These notes report only estimates from a machine-learned model of what the named methods would give, not calculations or measurements. Some random noise has been added.

What does surrogate r2SCAN give for the work of adhesion (energy per area to part the interface into relaxed surfaces, leaving the impurity where the energy is lower) of NiAl(110) bonded to YB2(10-11) (aluminium diboride structure) with 6.3e14 Cl atoms per square centimetre in between (remark: not checked against measurements)? about 0.0 J/m2.
The surrogate HSE06 value of the pair stabilization energy (energy saved by combining two neutral defects into a neutral complex) for the 1NN complex of one Sb atom in place of a host O atom with the O vacancy in hafnon, HfSiO4 is about 3.6 eV.
Surrogate HSE06 neutral complex binding energy for Ag on the Ge sublattice immediately neighbouring the vanadium interstitial in Ge (Fd-3m): 1.8 eV.
What does surrogate HSE06 give for the association energy (energy released on pairing, with all species neutral) of the nearest-neighbour configuration of the Ag_i defect and the Li interstitial in wurtzite ZnO? 0.88 eV.
Property: best-site segregation energy (interface minus semiconductor interior); system: the Au_i defect at the interface of Si(001) with an overlayer of Ti2AlN (MAX phase) (remark: an idealized interface); surrogate r2SCAN value: -2.8 eV.
In the surrogate HSE06 description of germanium containing N at an interstitial site attached to the S2V cluster (remark: all defects neutral), the interstitial-to-cluster binding energy is 2.2 eV.
Modelling the nearest-neighbour configuration of F occupying one As site and Cd on the B sublattice in zinc-blende BAs with surrogate HSE06, one finds that the pair dissociation energy (energy needed to split the neutral pair into isolated neutral defects) is 3.2 eV.
Method: surrogate r2SCAN; property: relaxed work of adhesion; structure: Ru(0001) on baryte-type BaSO4(100) with an amount of F equivalent to 2/3 ML between them (remark: not checked against measurements); value: about 0.56 J/m2.
The surrogate HSE06 prediction for the neutral binding energy (referenced to the two isolated neutral defects, positive if pairing is favoured) of As occupying one Mo site next to one Ta atom adsorbed on the sheet in monolayer MoS2 is 2.9 eV.
For the amorphous Hf2La2O7/Si(001) heterointerface hosting substitutional Se on the Si site (remark: an idealized interface; a learned potential made the glass), the surrogate r2SCAN dopant segregation energy is about -0.8 eV.
In surrogate HSE06, the trap binding energy (last interstitial only, all species neutral, positive if trapped) associated with a single Au interstitial attached to a cluster of three Mg substituted next to a vacancy in silicon is about 4.3 eV.
The total cluster binding energy obtained with surrogate HSE06 for the As2P2V cluster in Ge (remark: all defects neutral) is 6.2 eV.
For the Co(0001)/Al-ended Ti2AlC(0001) (211 MAX structure) stack with 6.9 atoms/nm² of C between the layers (remark: not checked against measurements), surrogate r2SCAN gives the separation energy per unit area (after relaxation, impurity kept on the side that minimizes the energy) as 3.66 J/m².
The predicted energy of segregation (dopant at the optimal interface site minus dopant in the semiconductor) for the Be_Si substitutional defect where amorphous Zr0.6Tm0.4O1.54N0.17 meets Si(001) (remark: an idealized interface; a learned potential made the glass), using surrogate r2SCAN, is -0.45 eV.
The surrogate r2SCAN functional places the interface segregation energy (lowest-energy interface site minus semiconductor bulk site) for an extra Ag atom between lattice sites placed at the Pt-on-Ge(111) interface (remark: an idealized interface) at about -2.0 eV.
Surrogate HSE06 puts the pair binding energy for Ge containing interstitial Cu and the Ga-on-Ge substitution as nearest neighbours (remark: all defects neutral) at 1.1 eV.
Using surrogate r2SCAN, we find that the work of separation after relaxation for the Mo(110)/antifluorite-type Na2O(111) junction incorporating 13.5 atoms of N per square nanometre (remark: not checked against measurements) is 0.2 J/m2.
For the Al(111)/rutile-type MgF2(110) boundary decorated with N at a dose of 1.1e15 cm^-2 (remark: not checked against measurements), the surrogate r2SCAN work of adhesion (energy per area to part the interface into relaxed surfaces, leaving the impurity where the energy is lower) is 0.9 J/m2.
